Output of a DFT surrogate for real and hypothetical materials (not first-principles results):

LaSiP3 (P21/c), C on P's site; ML-r2SCAN with HSE06 band edges (remark: further charges may be stable); (+1/0) level relative to the valence band maximum: 0.08 eV
Bi2O3 (P-421c), interstitial Li; ML-hybrid DFT (HSE06) (remark: further charges may be stable); (+1/0) level relative to the valence band maximum: 2.69 eV
SiS2 (P21/c), B on Si's site; ML-hybrid DFT (HSE06) (remark: further charges may be stable); (+1/0) level relative to the valence band maximum: 0.78 eV
tetragonal Ag$_{2}$GaBSe$_{4}$ (I$\bar{4}$, tetragonal), Sb incorporated on the B sublattice ($\mathrm{Sb_{B}}$); ML-hybrid DFT (HSE06) (remark: further charges may be stable); (+1/0) level relative to the valence band maximum: 0.85 eV